compound  method  remark  estimated Tauc gap energy E$_T$ [eV]
amorphous Si80Al20 oxynitride with 40% N  ML-r2SCAN with HSE06's shift  a learned potential made the glass; this method failed a lab check  5.40